Q: What does ML-hybrid DFT (HSE06) give for the (111) surface of K4FeTe3 (Cc) (from the bulk band edges)?
A: The ionization potential is 3.52 eV.

Q: What does ML-DFT (r2SCAN) give for a (1 0 1)-oriented Ca₄FeCuH₁₀ surface (Pm) (from the bulk band edges)?
A: The ionization potential is 3.09 eV.

Task: estimate the ML-hybrid DFT (HSE06) result for the (10-1) surface of Be4TiN4 (P2/c) (from the bulk band edges).
Answer: ionization potential 5.32 eV

Task: estimate the ML-hybrid DFT (HSE06) result for the (100) surface of PbSnF6 (Fm-3m) (from the bulk band edges).
Answer: ionization potential 9.35 eV

Task: estimate the ML-hybrid DFT (HSE06) result for a (112̄0)-oriented MgBeSe₂ surface (R3m) (from the bulk band edges).
Answer: ionization potential 6.23 eV

Q: What does ML-DFT (r2SCAN) give for a (1 0 1)-oriented Ca₇NbSi₂N₉ surface (P2₁/m) (from the bulk band edges)?
A: The ionization potential is 3.21 eV.

Q: What does ML-r²SCAN+rVV10 give for a (2 1 1)-oriented Sr₅Ge₂P₆ surface (Pbam) (from the bulk band edges)?
A: The ionization potential is 3.02 eV.

Q: What does ML-hybrid DFT (HSE06) give for a (0 1 0)-oriented Ba₅As₄ surface (Cmce) (from the bulk band edges)?
A: The ionization potential is 3.50 eV.

Q: What does ML-r²SCAN+rVV10 give for the (10-10) surface of AlSiS3 (P-31m) (from the bulk band edges)?
A: The ionization potential is 6.50 eV.

Q: What does ML-r²SCAN+U give for the (110) surface of MnAl2O4 (Fd-3m) (from the bulk band edges)?
A: The ionization potential is 5.75 eV.

Q: What does ML-hybrid DFT (HSE06) give for the (102) surface of Cd3BeS4 (I-42m) (from the bulk band edges)?
A: The ionization potential is 6.75 eV.

Q: What does ML-hybrid DFT (HSE06) give for the (021) surface of MnHfTi2O8 (Cmmm) (from the bulk band edges)?
A: The ionization potential is 8.14 eV.

Task: estimate the ML-hybrid DFT (HSE06) result for a (1 1 0)-oriented ErWB₄ surface (Pbam) (from the bulk band edges) (remark: 4f levels left out).
Answer: ionization potential 4.34 eV

Q: What does ML-DFT (r2SCAN) give for the (100) surface of SrCaSiCO6 (Pba2) (from the bulk band edges)?
A: The ionization potential is 6.75 eV.

Task: estimate the ML-r²SCAN+U result for a (1 1 0)-oriented BaAc₂NiO₅ surface (Immm) (from the bulk band edges).
Answer: ionization potential 3.41 eV

Q: What does ML-hybrid DFT (HSE06) give for the (101) surface of Ba2ReO5 (Pnma) (from the bulk band edges)?
A: The ionization potential is 2.92 eV.

Task: estimate the ML-DFT (r2SCAN) result for a (101̄1)-oriented SrZn₂As₂ surface (P3̄m1) (from the bulk band edges).
Answer: ionization potential 3.74 eV

Task: estimate the ML-hybrid DFT (HSE06) result for a (2 0 1)-oriented Si₃N₄ surface (C2/m) (from the bulk band edges).
Answer: ionization potential 7.27 eV

Q: What does ML-DFT (r2SCAN) give for a (112̄0)-oriented Co(IO₃)₃ surface (P6₃) (from the bulk band edges)?
A: The ionization potential is 7.90 eV.

Q: What does ML-hybrid DFT (HSE06) give for a (0 0 1)-oriented BaMnGe₂O₆ surface (C2/c) (from the bulk band edges)?
A: The ionization potential is 5.14 eV.

Q: What does ML-hybrid DFT (HSE06) give for a (1 1 1̄)-oriented BaHfCl₆ surface (C2/c) (from the bulk band edges)?
A: The ionization potential is 8.49 eV.

Q: What does ML-r²SCAN+rVV10 give for a (1 0 2)-oriented C₇H₁₇EuO₁₁ surface (I4̄) (from the bulk band edges)?
A: The ionization potential is 6.82 eV.

Q: What does ML-hybrid DFT (HSE06) give for a (0 0 1)-oriented BaGe(PO₄)₂ surface (C2/m) (from the bulk band edges)?
A: The ionization potential is 4.86 eV.

Q: What does ML-hybrid DFT (HSE06) give for the (1 0 1) face of CoTeO₂(NO₃) (Pbcn) (from the bulk band edges)?
A: The ionization potential is 7.21 eV.

Task: estimate the ML-r²SCAN+U+rVV10 result for a (1 5 1)-oriented V₂O₃F surface (Cmcm) (from the bulk band edges).
Answer: ionization potential 5.70 eV

Q: What does ML-DFT (r2SCAN) give for the (100) surface of LaAuOS (Cmme) (from the bulk band edges)?
A: The ionization potential is 4.91 eV.

Q: What does ML-r²SCAN+U give for the (01-18) surface of YbBO3 (R-3c) (from the bulk band edges)?
A: The ionization potential is 6.65 eV.

Q: What does ML-hybrid DFT (HSE06) give for a (1 0 0)-oriented Mn₄Ti₃Ge₂O₁₈ surface (C2/m) (from the bulk band edges)?
A: The ionization potential is 8.77 eV.

Task: estimate the ML-DFT (r2SCAN) result for a (1 1 0)-oriented LiMg₂C₃H surface (P4/mbm) (from the bulk band edges).
Answer: ionization potential 2.89 eV

Task: estimate the ML-r²SCAN+rVV10 result for a (1 0 1)-oriented CdBeTe₂ surface (I4̄2d) (from the bulk band edges).
Answer: ionization potential 5.53 eV

Task: estimate the ML-DFT (r2SCAN) result for the (010) surface of K3TiO3(NH2) (P-1) (from the bulk band edges).
Answer: ionization potential 3.76 eV

Q: What does ML-DFT (r2SCAN) give for a (1 0 1̄)-oriented WSnO₅ surface (C2/c) (from the bulk band edges)?
A: The ionization potential is 8.33 eV.